Estimates for ideal, clean interfaces

Crystal & Method & Remark & Work of separation [J/m²] \\
\hline
tetragonal SnO₂ (101)/orthorhombic LaFeO₃ (110) junction & ML-r²SCAN+rVV10 & - & 2.07 \\
CuZn (110) on top of SrMoO₄ (112) & ML-r²SCAN+rVV10 & this method failed a lab check: a work of adhesion's change between two substrates & 0.62 \\